Surrogate-model predictions for known or invented materials

We ran ML-DFT (r2SCAN) on Mg2CrGe3 (Cmcm) and found that its bulk modulus B0 is 65 GPa.

We ran ML-DFT (r2SCAN) on Np2Mn3ZnB2IrRu3 (P4/nmm) and found that its bulk modulus B0 is 154 GPa.